Surrogate-model predictions

Crystal  Functional  Work of separation [J/m²]
MgCu2-type YPt2(110) on top of NaCl-type InTe(110)  ML-predicted r²SCAN+rVV10  1.77
Cmc21 Ag2GeS3(100) on P-3m1 Hf2N2S(0001)  ML-predicted r²SCAN+rVV10  0.48
trigonal ZrS2(0001) on top of stannite-type Ag2ZnSnS4(110)  ML-predicted r²SCAN+rVV10  0.28
orthorhombic perovskite SrNbO3(100) on top of cubic YPt3(100)  ML-predicted r²SCAN+rVV10  3.35
trigonal Ti2O(01-11) on top of MAX-phase Zr2InN(0001)  ML-predicted r²SCAN+rVV10  3.35
fluorite-type PtIn2(111) on top of orthorhombic V3B4(110)  ML-predicted r²SCAN+rVV10  2.24
P-421c Pd4S(001) on C2/m Ta2Te3(20-1)  ML-predicted r²SCAN+rVV10  1.61
fcc Cu(110) on top of orthorhombic WP2(111)  ML-predicted r²SCAN+rVV10  2.76